Machine-learning estimates, not calculations

ML-r²SCAN+rVV10 predicts that HfSi₂(101) (C49 structure) covered by Ni(001) (remark: this method has passed no lab check, and failed one on pairs that react) has a work of separation of 4.5 J/m².
ML-r²SCAN+rVV10 predicts that P63/mmc Re(10-10) on Im-3m Mo(100) has a work of separation of 5.3 J/m².
ML-r²SCAN+rVV10 gives Immm LiC(011) on Fm-3m SrSe(100) a work of separation of 0.5 J/m².
ML-r²SCAN+rVV10 gives CeO₂(111) (fluorite structure) covered by Os(0001) (remark: this method failed a lab check: a work of adhesion's change between two substrates) a work of separation of 2.1 J/m².
ML-r²SCAN+rVV10 gives cubic Cs₂TeBr₆(100) deposited on orthorhombic PdS₂(001) a work of separation of 0.2 J/m².
ML-r²SCAN+rVV10 predicts that orthorhombic Bi₂GeO₅(110) deposited on tetragonal SrO₂(001) has a work of separation of 0.5 J/m².
ML-r²SCAN+rVV10 predicts that HfO₂(001) [Pbca] deposited on tetragonal Y₂Ge₂O₇(001) has a work of separation of 2.4 J/m².
ML-r²SCAN+rVV10 gives ε-ZnO₂H₂(101) deposited on tetragonal Cs₂HgO₂(001) a work of separation of 0.5 J/m².
ML-r²SCAN+rVV10 gives YVO₄(100) (zircon structure) covered by NiAl(110) (remark: this method failed a lab check: a work of adhesion's change between two substrates) a work of separation of 0.7 J/m².
ML-r²SCAN+rVV10 predicts that V₂C(111) (ζ-Fe2N structure) covered by V(110) (remark: this method has passed no lab check, and failed one on pairs that react) has a work of separation of 4.8 J/m².
ML-r²SCAN+rVV10 gives cubic Fe(110) deposited on orthorhombic Ag₃Sn(001) a work of separation of 2.7 J/m².
ML-r²SCAN+rVV10 predicts that perovskite Ti₃AlC(100) deposited on cubic Yb(100) has a work of separation of 1.9 J/m².